# A fitted model's guesses (not calculations)

ML-r2SCAN meta-GGA gives ScB3O6 (space group C2, No. 5) (temperature: 300) a mean lattice thermal conductivity with one isotope of each element at 300 K by the Boltzmann equation in r2SCAN of 5.0 W/(m K). ML-r2SCAN+rVV10 predicts that NiSi3P4 (space group I-42m) has a hole mass of 0.46 m_e. ML-GW (G0W0@r2SCAN) predicts that YSc2AlN4 (space group R3m, No. 160) has a predicted band gap of 1.61 eV. ML-r2SCAN meta-GGA predicts that LaNiC2 (lanthanum nickel carbide) (space group R3m, No. 160) has an energy of formation of -0.28 eV/atom. ML-r2SCAN meta-GGA gives CuGa2 on AlN(10-10) an interface energy of 1.69 J/m². ML-r2SCAN meta-GGA predicts that HfNbCu6Pt2 (space group P21) has a plasma frequency of 3.05 eV. ML-r2SCAN meta-GGA gives Sc2MoN4 (space group P21212) a hole mass of 1.53 m_e. ML-r2SCAN meta-GGA predicts that FeCo2Pt2 (space group P2/m, No. 10) has a phonon-limited resistivity at 300 K of 6.0 μΩ cm. ML-r2SCAN with HSE06's shift predicts that non-crystalline Al0.62Y0.32P0.06O1.56 (remark: a learned potential made the glass; this method failed a lab check) has a predicted Tauc gap of 5.93 eV. ML-r2SCAN meta-GGA predicts that the (321) surface of TaNb4 (space group I4/m) has a work function of 3.88 eV. ML-r2SCAN meta-GGA predicts that the Mo host with V solute at T = 900 K has a free energy of segregation to grain boundaries of -0.02 eV. ML-r2SCAN meta-GGA gives the (210) facet of TiRh2Re (space group F-43m, No. 216) a surface energy of 2.36 J/m2. ML-QSGW predicts that BeZnP4 (space group P1) has a predicted band gap of 2.10 eV. ML-r2SCAN with HSE06 band edges predicts that VIr3 on ZnO(10-10) (remark: this method failed a lab check) has an electron barrier of -0.06 eV. ML-r2SCAN meta-GGA predicts that the Pt host with Mg solute at T = 550 K has a free energy of segregation to grain boundaries of 0.02 eV. an ML model of a dielectric-dependent hybrid + spin-orbit coupling predicts that the junction between β-Al1.25Ga0.75O3 and β-Al0.25In0.25Ga1.5O3 (substrate: β-Al1.5In0.5O3(001)) (remark: this method failed a lab check) has an electron barrier from the first layer into the second of -1.10 eV.